Machine-learning estimates, not calculations

We ran ML-HSE06 hybrid DFT on the Nb(Al)-C(i) associate in sapphire (aluminum(III) oxide) (remark: shallow levels aren't counted) and found that its transition level (4+/6+) below Ec is 6.72 eV.
When the Ca(Hf)-Ca(Hf) associate in monoclinic hafnium(IV) oxide in No. 14 is calculated with ML-estimated HSE06 hybrid DFT (remark: shallow levels aren't counted), the acceptor level (-/0) below Ec is 4.62 eV.